# Values estimated by a neural network (not calculations)

- F6 Ge1 Hg3 Te2 in No. 164: ML-r2SCAN+rVV10 CBM effective mass 0.53 m_e